Ca4Ti3Hg6O12 (Cc) was studied in ML-HSE06, where its ion-clamped dielectric constant equals 5.97.
Sn9Ge6S14O21 (P21) was studied in ML-HSE06, where its predicted band gap E_g equals 2.47 eV.
Vacancy-mediated Ra self-diffusion in Ti₄RaO₉ (P321, trigonal) (ion charge: 2, path: the easiest) was studied in ML-r2SCAN on a learned potential's paths, where its diffusion energy barrier equals 1.64 eV.
amorphous Sb27Se58Te15 was studied in ML-r2SCAN+rVV10 (remark: a learned potential made the glass), where its formation energy per atom equals -0.08 eV per atom.
Within ML-r2SCAN, TlCaF5 (C2/c) is found to have a CBM effective mass of 0.76 m_e.
The (301) face of Be₂Hf₃C₄ (Pnnm, orthorhombic) was studied in ML-r2SCAN, where its E_vac − E_F equals 3.75 eV.
Within ML-r2SCAN+U, MoNiO3 (P63/mmc) is found to have a shear modulus μ of 85 GPa.
Pt₂RhCa₂ (Immm, orthorhombic) was studied in ML-r2SCAN, where its ΔE_f equals -0.79 eV per atom.